Task: estimate the ML-DFT-r2SCAN result for the (021) surface of Bi2Ge2O7 in Pna21.
Answer: surface energy per unit area 0.73 J/m^2

Q: What does ML-r²SCAN with hybrid band edges give for In0.7Si0.3O0.37N0.86 on a GaN substrate (remark: a learned potential made the glass; this method failed a lab check)?
A: The conduction band offset (In0.7Si0.3O0.37N0.86 minus GaN) is -0.85 eV.

Task: estimate the ML-r²SCAN with HSE06's shift result for amorphous Si65Al18Ge17 oxide (remark: a learned potential made the glass; this method failed a lab check).
Answer: predicted optical band gap E_g from the Tauc plot 5.76 eV

Q: What does ML-r²SCAN with HSE06 band edges give for the HfOs/GaN (000-1) interface (remark: this method failed a lab check)?
A: The Φ_Bn is 1.13 eV.